Estimated by a model fitted to DFT

cubic Fe (111) grown on cubic HfO<sub>2</sub> (111) by ML-r²SCAN+rVV10 (remark: this method failed a lab check: work of separation) => work of separation 1.36 J/m²
orthorhombic Mo<sub>2</sub>C (111) grown on cubic InSb (110) by ML-r²SCAN+rVV10 (remark: this method failed a lab check: work of separation) => work of separation 2.22 J/m²
cubic HgPo (110) grown on cubic TaIr<sub>3</sub> (110) by ML-r²SCAN+rVV10 => work of separation 2.96 J/m²
hexagonal NiAs (10-11) grown on orthorhombic HfTe<sub>5</sub> (021) by ML-r²SCAN+rVV10 => work of separation 0.96 J/m²